Machine-learning estimates, not calculations

With surrogate r2SCAN+rVV10, we obtain for cubic Cu(111) grown on cubic Ge(111) (remark: this method failed a lab check: work of separation) a work of separation of 2.46 J/m². Calculations on P6/mmm LaGa2(0001) on P63/m Si3N4(10-10) with surrogate r2SCAN+rVV10 (remark: this method failed a lab check: work of separation) yield a work of separation of 2.96 J/m². With surrogate r2SCAN+rVV10, we obtain for Mg(0001)/LaOBr(001) (remark: this method failed a lab check: a work of adhesion's change between two substrates) a work of separation of 0.2 J/m². Calculations on Pm-3m PdCu3(100) on I41md NbP(103) with surrogate r2SCAN+rVV10 yield a work of separation of 3.04 J/m².